Properties predicted by machine learning for possibly hypothetical materials.

According to ML-r2SCAN meta-GGA, HfAuNb in P63/mmc has an absorption of a small sphere in water (400 to 700 nm) of 12.7 μm²/μm³.